Learned estimates of DFT results:

Within ML-r2SCAN+rVV10 with HSE06 band edges, trigonal BaMg$_2$Bi$_2$(0001)/trigonal BaMg$_2$Bi$_2$(10$\bar{1}$1) is found to have a valence band lineup (film measured from the substrate) of 0.0 eV.
Within ML-DFT-r2SCAN, RbK(NO3)2 (space group C2/c) is found to have a bulk modulus B$_0$ of 20 GPa.
A (0001) slab of V$_2$C (vanadium hemicarbide) (space group P$\bar{3}$m1) was studied in ML-RPBE, where its E$_{ads}$(O) from RPBE equals -2.5 eV.
Within ML-r2SCAN with HSE06's shift, amorphous Zr oxynitride with 65% N (remark: a learned potential made the glass; this method failed a lab check) is found to have an estimated band gap energy by the Tauc method of 2.8 eV.